amorphous Al44Cu30Si26 oxynitride with 17% N was studied in ML-r²SCAN with HSE06's shift (remark: a learned potential made the glass; this method failed a lab check), where its estimated Tauc band gap equals 4.22 eV.
Within ML-r²SCAN with HSE06's shift, glassy Te0.41Ge0.31Ta0.28O2.14 (remark: a learned potential made the glass; this method failed a lab check) is found to have an estimated Tauc band gap of 4.07 eV.
Within ML-r²SCAN, a-HfO2 with a Pt3Sn overlayer, with 7 interfacial O atoms per nm² (remark: a learned potential made the glass) is found to have an unrelaxed work of adhesion of 2.66 J/m².
glassy Y0.03As0.3S0.67 was studied in ML-r²SCAN+rVV10 (remark: a learned potential made the glass), where its mass density equals 2.94 g/cm³.
BiCrBPTe6 (P-1) was studied in ML-HSE06, where its estimated bandgap energy equals 0.83 eV.
Within ML-r²SCAN, Mn2InCu9Ni3Au20 (Immm) is found to have an enthalpy of formation of -0.07 eV per atom.
Pt5Ga3 on top of AlN(000-1) was studied in ML-r²SCAN with HSE06 band edges (remark: this method failed a lab check), where its electron injection barrier equals 2.98 eV.
Within ML-r²SCAN+rVV10 with HSE06 band edges, Mg-site Dy in ordered Mg0.5Hg0.25Zn0.25Se (I-42m) (defect formation energy minimized over growth conditions) (remark: further charges may be stable) is found to have a formation energy with the Fermi level at midgap of 0.78 eV.
Within ML-HSE06, a (111)-oriented AgPO3 surface (C2/m) (from the bulk band edges) is found to have a VBM depth below vacuum of 7.49 eV.
Within ML-r²SCAN, Ca4LaZn3Pd7Pt15 (Cmcm) is found to have an ωp of 2.99 eV.
PtSn4 on top of Si(001), with interfacial Ba was studied in ML-r²SCAN, where its specific interfacial energy equals 0.48 J/m².
O-site Cl in Ta9VO25 (I-4) was studied in ML-HSE06 (remark: further charges may be stable), where its (+1/0) CTL above the VBM equals 2.71 eV.